Estimated by a model fitted to DFT

At the ML-hybrid DFT (HSE06) level, a complex of Ag replacing Si and F replacing O in alpha-quartz silica shows a binding energy E$_{b}$ (neutral pair from neutral constituents, positive means attraction) of 6.75 eV.
According to ML-predicted hybrid DFT (HSE06), a complex of F replacing N and an interstitial K atom in c-boron nitride has a binding energy E$_{b}$ (($\mathrm{F_{N}}$-$\mathrm{K_{i}}$)[+1] formed from $\mathrm{F_{N}}$[0] + $\mathrm{K_{i}}$[+1], positive means attraction) of 0.87 eV.